Estimated by a model fitted to DFT

Within surrogate r2SCAN+rVV10, Nb (110) on TaGe2 (10-11) is found to have an interfacial work of separation of 3.63 J m-2.